Neural-network predictions (not calculations)

Calculations on a neutral missing sulfur atom in BePt3S4 [P42/mmc, no. 131] (S-rich limit) with ML-r²SCAN+rVV10 yield a defect formation energy of 3.48 eV. With ML-DFT-r2SCAN, we obtain for the OsTi–a-Al2O3 interface (remark: a learned potential made the glass) a unrelaxed work of separation of 3.05 J/m².